ML estimates for known or invented materials

orthorhombic SrMgIn<sub>2</sub>O<sub>5</sub> (Cmcm) / ML-HSE06 hybrid DFT / linear birefringence: 0.043
Ca2InSb2 (P4/mbm) / ML-r2SCAN meta-GGA / C<sub>66</sub>: 23.3 GPa
Ba3As3N7 (P2/c) / ML-r2SCAN meta-GGA / sub-gap reflectivity R: 0.137
Y2Ni3IrIn4 (P-4m2) / ML-r2SCAN meta-GGA / DOS at the Fermi level (SOC included): 0.621 per eV per atom
NbRh5Ga4 (P4/mmm) / ML-r2SCAN meta-GGA / imaginary part of the interband dielectric function at 1 eV: 30.0
lithium fluoride (110)–lead(001) interface / ML-r²SCAN+rVV10 (remark: this method failed a lab check) / work of adhesion (lesser of the work of separation and twice the metal surface energy): 0.294 J/m²
Ge<sub>1−x</sub>Sn<sub>x</sub> (x = 0.0625)/Al<sub>0.1875</sub>Ga<sub>0.8125</sub>As<sub>0.5</sub>P<sub>0.5</sub> heterojunction, coherently strained to (001)-oriented Ge / ML-HSE06+SOC / estimated energy gap of the second layer: 1.64 eV
amorphous Al44B43Mo13 oxynitride with 5% N / ML-r²SCAN+rVV10 (remark: a learned potential made the glass) / ⟨CN_cation⟩: 4.04